Estimates, from a fitted model

Columns: ML-estimated Debye temperature [kelvins]; ML-estimated atomic volume Ω [Å³]
TmRh2Ge1.48P0.52: 320, 16.2
As3 Si4: 370, 21
ordered CaZr0.5Hf0.5O3: 540, 12.8
CoSi0.2Te0.8: 240, 18.0
ordered K1.5Li1.5As: 270, 26
K1 Na1 S3 Zr1: 270, 24
SrGa0.3Al0.7Ge: 280, 25
Pt8 Ta1: 260, 15.2
Ga1 Ge1 Sc1: 370, 17.9
As2 Mg1 Sn1: 270, 27
Eu2 Ge1 Pd3: 200, 20
Rb2MnBr4: 140, 35
Ho0.05Y0.95: 230, 33
Si5 W3: 610, 13.5
Ag3 Br7 Ge2: 130, 28
Sb2 Si1 W5 (space group #140): 310, 16.6
In1 Rh1 Y1: 240, 21
ordered Cs0.5K0.5NH2: 230, 15.2
MgPd1.25As0.15Sb0.85: 250, 18.8
Ni2 Si2 Ta1: 400, 12.7
Fe0.76Co0.24Sb2S4: 240, 22
Al1 Ge1: 350, 20
Br2 O6 Sb4 Zn1: 220, 19.2
Hf9 Li2 Pd14: 220, 16.9